Predictions of a model fitted to DFT for possibly hypothetical materials (not simulated directly).

Crystal & Space group & Method & Interband imaginary permittivity ε″ at 5 eV \\
\hline
GeMg$_{2}$Ru$_{2}$Si & P4mm & ML-r2SCAN meta-GGA & 9 \\